Approximate values from a learned model for real and hypothetical materials.

| Formula | Theory | Remark | Work of separation [J/m²] |
|---|---|---|---|
| B-terminated ReB2(0001) with a Ga(010) overlayer | ML-r2SCAN+rVV10 | this method failed a lab check | 1.58 |
| Li(110) on Sn-ended Zr2SnC(0001) (211 MAX structure) | ML-r2SCAN+rVV10 | this method failed a lab check | 2.06 |
| NiSi2(111) with a Ta(110) overlayer | ML-r2SCAN+rVV10 | this method failed a lab check | 3.92 |
| MoSi2(101) with a Nb(110) overlayer | ML-r2SCAN+rVV10 | this method failed a lab check | 4.39 |
| LaPO4(010) with a Re(0001) overlayer | ML-r2SCAN+rVV10 | this method failed a lab check | 0.79 |
| Nb-terminated Nb2AlC(0001) with a Sb(0001) overlayer | ML-r2SCAN+rVV10 | this method failed a lab check | 2.14 |
| BP(110) with an Ir(111) overlayer | ML-r2SCAN+rVV10 | this method failed a lab check | 3.35 |
| Ti2N(101) with a Rh(001) overlayer | ML-r2SCAN+rVV10 | this method failed a lab check | 4.64 |
| Sr-terminated SrHfO3(010) with a Ga(010) overlayer | ML-r2SCAN+rVV10 | this method failed a lab check | 0.97 |
| PbWO4(001) with a CuAu(101) overlayer | ML-r2SCAN+rVV10 | this method failed a lab check | 0.59 |
| NaCl(110) with a W(110) overlayer | ML-r2SCAN+rVV10 | this method failed a lab check | 0.63 |
| PbF2(111) with an Al3Sc(111) overlayer | ML-r2SCAN+rVV10 | this method failed a lab check | 0.90 |
| La-terminated La2SiO5(010) with an Ag(001) overlayer | ML-r2SCAN+rVV10 | this method failed a lab check | 0.71 |
| TiO2-terminated BaTiO3(001) with a Sr(001) overlayer | ML-r2SCAN+rVV10 | this method failed a lab check | 2.13 |
| NbC(110) with an Ag(111) overlayer | ML-r2SCAN+rVV10 | this method failed a lab check | 2.45 |
| OsB2(110) with a Rh(001) overlayer | ML-r2SCAN+rVV10 | this method failed a lab check | 4.89 |